Zr9Ga2C6 (P2/m), (100) surface by an ML model of the study of adsorption in HSE06+D4 (starting from r2SCAN+rVV10's structures) -> adsorption energy of H by HSE06+D4 -1.3 eV
Au<sub>4</sub>O<sub>5</sub>V (I4/m) by ML-r2SCAN+U and HSE06 -> static permittivity 14
CaSc<sub>2</sub>Se<sub>6</sub>Zr (Pnnm) by ML-r²SCAN -> predicted band gap 1.1 eV
PbInO2I (Cmcm), (010) surface by ML-r²SCAN -> ionization energy 6.4 eV
K2TcO4 (C2/m), (10-1) surface by an ML model of the study of adsorption in HSE06+D4 (starting from r2SCAN's structures) -> adsorption energy of H2O by HSE06+D4 -0.7 eV
CaGaInMoO<sub>6</sub> (I-42m) by ML-r2SCAN+U -> bulk modulus 182 GPa
Cu<sub>3</sub>O<sub>16</sub>P<sub>4</sub>Sr<sub>3</sub> (P2<sub>1</sub>/c) by ML-r2SCAN+U -> predicted band gap 2.3 eV
FGa<sub>3</sub>HO<sub>6</sub>Sc<sub>2</sub> (P2/m) by ML-r²SCAN -> bulk modulus 59 GPa